Formula  Symmetry  System  Functional  Remark  Result
Li/CdTe(001)  -  -  ML-r2SCAN  -  interface energy -3.4 J/m²
a-Ga11Se89 (at.%)  -  -  ML-HSE06  a learned potential made the glass  estimated gap without tail states 1.9 eV
amorphous Ge73N19Hf5S3 oxide  -  -  ML-r²SCAN+rVV10  a learned potential made the glass  density 3.9 g/cm³
YB12/3C-SiC(001)  -  -  ML-r2SCAN  -  interface energy 2.1 J/m²
BaTiO3/NaSbO3 heterostructure (substrate: Y0.5Bi0.5Ga0.75Lu0.25O3(001))  -  -  an ML model of a dielectric-dependent hybrid + SOC  this method failed a lab check  hole barrier from the first layer into the second 1.1 eV
radium tin oxide RaSn4O9  P321  (20-21) slab  ML-r2SCAN  -  surface energy 1.1 J/m2
HfSO3  P2_1/m  -  ML-r2SCAN  without LO-TO splitting  highest zone-center phonon 939 cm-1
a-As35Te54Se11 (at.%)  -  -  ML-r²SCAN+rVV10  a learned potential made the glass  Young's modulus 19 GPa
chromium germanide Cr5Ge3  I4/mcm  neutral germanium-site vacancy, μ_Ge at the Ge-rich limit  ML-r2SCAN  -  formation energy 0.4 eV
Li2Au4S3  C2/m  (010) surface  ML-r2SCAN  -  surface energy 0.4 J/m2
intermetallic TiBiNi4  F-43m  -  ML-r2SCAN  -  plasma frequency 3.0 eV
LaY3Mn4In4S12  P6_3  -  ML-r²SCAN+rVV10  -  hole mass 2.3 m_e
a-Ta2O5–SiO2–Sc2O3 (30.7 mol% Ta2O5, 57.1 mol% SiO2, 12.1 mol% Sc2O3)  -  -  ML-HSE06  a learned potential made the glass  estimated gap with tail states 5.0 eV
lithium cadmium tin telluride Li2CdSnTe4  Pmn2_1  -  ML-r2SCAN  -  electronic permittivity by r2SCAN 6.6
NbB2/3C-SiC(110)  -  -  ML-r2SCAN  -  interface energy 2.4 J/m²
a-Al2O3–WO3–Ga2O3 (55.1 mol% Al2O3, 30.5 mol% WO3, 14.4 mol% Ga2O3)  -  -  ML-r²SCAN+rVV10  a learned potential made the glass  density 4.5 g/cm³
RbCdBrCl2  R-3  -  ML-r2SCAN  -  electronic permittivity by r2SCAN 3.1
Mn26SiSn3Br48  P-3  (0001) slab  ML-r²SCAN+U+rVV10  -  ionization potential 5.7 eV
LiCu2TaSe4  P-42m  (100) surface  ML-r²SCAN+rVV10  -  ionization potential 4.5 eV
Sr2BTaO6  P21/c  -  ML-r2SCAN  -  electronic permittivity by r2SCAN 3.9
ZrH13Ru2C4O3  P-1  -  ML-r²SCAN+rVV10  -  estimated band gap 1.4 eV
CsLa2Cl7  Pnma  -  ML-HSE06  -  estimated band gap 5.8 eV
InAs/GaAs0.8125Sb0.1875 heterostructure (substrate: GaAs(001))  -  -  ML-HSE06 + SOC  this method failed a lab check  hole barrier from the first layer into the second 0.1 eV
Ba2TmCd2Cl19  C2/c  -  ML-r²SCAN+rVV10  4f levels left out  estimated band gap 2.5 eV